Estimates for ideal, clean interfaces

formula & functional & remark & work of separation [J/m²] \\
\hline
tungsten disilicide (001)/nickel (110) stack & surrogate r²SCAN+rVV10 & - & 4.49 \\
strontium (001)/WSi-terminated W5Si3-type pentatungsten trisilicide (110) & surrogate r²SCAN+rVV10 & this method has passed no lab check, and failed one on pairs that react & 1.94 \\